Learned estimates of DFT results for materials that may not exist (not calculations):

- monoclinic CaCdSi₂O₇ (P2₁/c): ML-HSE06 hybrid DFT estimated VBM–CBM gap 4.59 eV
- NaScCr2O8 (I-4m2): ML-HSE06 hybrid DFT estimated VBM–CBM gap 3.19 eV
- monoclinic K₃Mg₂PO₆ (C2/m): ML-HSE06 hybrid DFT estimated VBM–CBM gap 5.59 eV
- monoclinic SrGeO₂ (Pm): ML-G0W0 with spin-orbit coupling estimated VBM–CBM gap 2.68 eV